Learned estimates of DFT results for known or invented materials (not simulated directly).

Formula, Theory, Remark, Work of separation [J/m²]
Fm-3m Th(100) on R-3m Bi(01-12), ML-r2SCAN+rVV10, this method failed a lab check, 1.8
InAs(110) (F-43m)/MnTe(0001) (P63/mmc) interface, ML-r2SCAN+rVV10, this method failed a lab check, 0.7
"Sn(100) (I41/amd)/Cu(110) (Fm-3m) interface, lattice match 4", ML-r2SCAN+rVV10, this method failed a lab check, 2.2
V3Sn(100) (Pm-3n)/SrTiO3(100) (Pm-3m) interface, ML-r2SCAN+rVV10, this method failed a lab check, 2.7